Surrogate-model predictions for known or invented materials.

| Formula | Symmetry | Method | DOS at the Fermi level [per eV per atom] |
|---|---|---|---|
| La₂YZnS₅ | Cmc2₁ | ML-r2SCAN | 0.191 |
| LaInAl | Imma | ML-r2SCAN | 0.552 |
| AlCd₂SnP₄ | Cm | ML-r2SCAN | 0.287 |
| Ca₃Zn₄Si₄ | Immm | ML-r2SCAN | 0.197 |
| Mg₂BiSe | R3̄m | ML-r2SCAN | 0.256 |
| Ti₄VK₂ | I4/mcm | ML-r2SCAN | 0.74 |
| LaZn₂InPd₂Au₂ | R3̄m | ML-r2SCAN | 0.427 |
| TaTi₃ZnGe₂Ir | Cmcm | ML-r2SCAN | 0.536 |
| Sc₂ZnGe₂ | C2/m | ML-r2SCAN | 0.457 |
| NiPtAs | P2/m | ML-r2SCAN | 0.418 |
| CaBaNi₆Pd₂B₂ | P6/mmm | ML-r2SCAN | 0.345 |
| PdPtAuGa | F4̄3m | ML-r2SCAN | 0.386 |
| Tc₂ZrNbO | P4/mmm | ML-r2SCAN | 0.491 |
| Fe2CoPd | P4/mmm | ML-r2SCAN | 0.577 |
| Y₁₃As₂ | P1̄ | ML-r2SCAN | 0.81 |
| NbAg₂Mg₆ | C2/m | ML-r2SCAN | 0.414 |
| Y₂In₂Ta | C2/m | ML-r2SCAN | 0.598 |
| Fe₃Co₃Cu₈Rh₂ | Cccm | ML-r2SCAN | 0.445 |
| Sc₃Au₂Zn₉ | Immm | ML-r2SCAN | 0.449 |
| La₃CuSe₃ | Imm2 | ML-r2SCAN | 0.544 |
| ScZrAg | C2/m | ML-r2SCAN | 0.75 |
| Ti₂Ta₂Mo | C2/m | ML-r2SCAN | 1.20 |
| PtMoC₂ | R3m | ML-r2SCAN | 0.264 |
| Ti₃Pt₄Au₂ | C2/m | ML-r2SCAN | 0.535 |